Provenance: each value below was estimated by a machine-learned model emulating the named method, and none was calculated or measured. Some random noise has been added.

For Fe (110) on SrF2 (111) with an amount of P equivalent to 0.33 ML between them (remark: this method failed a lab check: a work of adhesion's change between two substrates), the ML-estimated r²SCAN+rVV10 relaxed work of separation is about 0.5 J/m².
ML-estimated r²SCAN+rVV10 puts the relaxed work of separation (cost per unit area of detaching the film, with the impurity on the more favourable face) for Zn (0001)/corundum-type Al2O3 (0001) with F at an areal density of 7.7 nm^-2 between film and substrate (remark: this method failed a lab check: a work of adhesion's change between two substrates) at about 1.5 J/m².
What does ML-estimated r²SCAN give for the impurity-modified work of separation of the Cu (111)/Ti-terminated TiB2 (0001) boundary decorated with N at 8.4 atoms per nm² (remark: not checked against measurements)? 2.1 J/m².
With exchange and correlation described by ML-estimated r²SCAN, the relaxed work of adhesion for W (110) on rock salt-type TaN (110) with Mn at 0.92 monolayer coverage where the two meet (remark: not checked against measurements) is about 4.9 J/m².
The value we adopt for the ML-estimated r²SCAN+rVV10 relaxed adhesion energy (work per area to split the interface, minimized over which surface keeps the impurity) of Cu (111) on Sr-terminated SrZrO3 (101) with 1.3e15 atoms/cm² of Al between them (remark: this method failed a lab check: a work of adhesion's change between two substrates) is 1.6 J/m².
The short answer is that the ML-estimated r²SCAN work of separation (relaxed, with the impurity staying on whichever surface gives the lower energy) for a layer of Cu (111) on a substrate of Mo2N (001) with 5.5 atoms/nm² of S sandwiched between them (remark: not checked against measurements) is about 0.5 J/m².
For a system consisting of Cu (001) on NbC (110) with a sheet density of 2.6e14 Si atoms per cm² trapped beneath the film (remark: this method has passed no lab check, and failed one on pairs that react), the ML-estimated r²SCAN+rVV10 work of separation (relaxed separated slabs minus the joined interface, per unit area, with the impurity on its preferred side) is 3.1 J/m².
The ML-estimated r²SCAN+rVV10 value of the relaxed separation work (lower of the values for leaving the impurity on the film or on the substrate) for Ir (001) deposited over a sheet density of 1.2e15 H atoms per cm² on β-gallia-type Al2O3 (100) (remark: this method failed a lab check: a work of adhesion's change between two substrates) is 0.7 J/m².
The short answer is that the ML-estimated r²SCAN interfacial work of separation for W (110) on PtCoO2 (11-20) with Zr at an areal density of 13.0 nm^-2 trapped beneath the film (remark: not checked against measurements) is 3.98 J/m².
Method: ML-estimated r²SCAN; property: interfacial work of separation (both surfaces relaxed, impurity retained by the one that binds it more strongly); structure: PdCoO2 (01-12) coated with Rh (111), with 10.2 atoms of Zr per square nanometre at the boundary (remark: not checked against measurements); value: 2.9 J/m².
